Calculated results with some random noise added

[approximate HSE06] monoclinic HfO2 (P21/c), complex of Mg on the Hf sublattice and one Ta atom in place of a host Hf atom at nearest-neighbour separation (remark: the host may rearrange around Mg_Hf–Ta_Hf(+1)): reaction energy gain for Mg_Hf(0) + Ta_Hf(+1) → Mg_Hf–Ta_Hf(+1) = 0.41 eV